Surrogate-model predictions

compound; symmetry; case; theory; result
rock-salt MgO; -; O monovacancy in the first coordination shell of Sb at a site normally held by Mg; ML-predicted HSE06; binding energy evaluated at the valence band's top -2.56 eV
bixbyite In2O3; Ia-3; P_O-K_i complex; ML-predicted HSE06; pair binding energy at total charge +2 -0.11 eV
diamond; -; complex of a F interstitial and interstitial H; ML-estimated HSE06; complex binding energy, F_i(-1) + H_i(+1) → F_i–H_i(0) 2.63 eV
HfZrO4; Pc; copper on the hafnium site next to substitutional yttrium on the hafnium sublattice, an ordered alloy; ML-predicted HSE06; Fermi-level-dependent binding energy at mid-gap -0.1 eV
zircon (ZrSiO4); -; Sc on Zr's site next to a vacancy of Zr; ML-HSE06; defect-pair binding energy for Sc_Zr(-1) + v_Zr(+1) → Sc_Zr–v_Zr(0) 0.38 eV
hexagonal GaN; -; vacant N site adjacent to the Cu_Ga substitutional defect; surrogate HSE06; binding energy when E_F lies at mid-gap 1.87 eV
monoclinic HfO2; -; substitutional Lu on the Hf sublattice next to P in place of one Hf atom; ML-estimated HSE06; pair binding energy at total charge -2 0.04 eV
α-Al2O3; -; complex of Zr in place of one Al atom and an extra, interstitial Cu atom; ML-estimated HSE06; fixed-charge binding energy (q = 0) 1.8 eV